# Properties predicted by machine learning for possibly hypothetical materials

[ML-r2SCAN meta-GGA] rhombohedral LiYZrON2 (No. 160), (11-20) surface: IP = 3.9 eV
[ML-r2SCAN meta-GGA] triclinic TiZn2Fe2NiO8 (No. 1), (1-20) surface: IP = 5.4 eV
[ML-r2SCAN+rVV10] cubic CdSe (cadmium(II) selenide) (No. 217), (100) surface: IP = 5.9 eV
[ML-r2SCAN meta-GGA] monoclinic Cr3RuO6 (No. 5), (10-1) surface: IP = 4.7 eV
[ML-r2SCAN meta-GGA] hexagonal NaInS2 (No. 186), (21-30) surface: IP = 5.6 eV
[ML-r2SCAN+rVV10] tetragonal TlGa3S4 (No. 97), (112) surface: IP = 5.6 eV
[ML-r2SCAN meta-GGA] tetragonal CoAt2 (No. 122), (100) surface: IP = 5.8 eV
[ML-r2SCAN+rVV10] triclinic K2SnO2 (No. 2), (011) surface: IP = 3.2 eV
[ML-r2SCAN+rVV10] monoclinic Er3YS6 (No. 11), (30-1) surface (remark: 4f levels left out): IP = 6.3 eV
[ML-r2SCAN+rVV10] trigonal ordered CdSe0.8S0.2 (No. 156), (11-20) surface: IP = 6.0 eV
[ML-r2SCAN+rVV10] monoclinic Bi2SeS2 (No. 12), (100) surface: IP = 5.7 eV
[ML-r2SCAN+rVV10] triclinic C24H20O2P8S16 (No. 2), (2-10) surface: IP = 5.5 eV
[ML-r2SCAN meta-GGA] orthorhombic GaTaO4 (gallium orthotantalate) (No. 65), (010) surface: IP = 7.6 eV
[ML-r2SCAN meta-GGA] monoclinic Mg3MnSe4 (No. 13), (11-1) surface: IP = 5.1 eV
[ML-r2SCAN meta-GGA] monoclinic NaAl7ON7H (No. 12), (100) surface: IP = 2.9 eV
[ML-r2SCAN meta-GGA] triclinic LaMgZnNbN4 (No. 1), (10-1) surface: IP = 3.6 eV